Rough figures, taken from calculations and perturbed at random

approximate HSE06 predicts that the N(O)–In(Hf) complex in baddeleyite-type HfO2 has a transition level (+3/+1) above E_v of 1.32 eV.
approximate HSE06 gives the Ti(Al)–La(Al) complex in alpha-Al2O3 an acceptor level (0/−1) above E_v of 6.13 eV.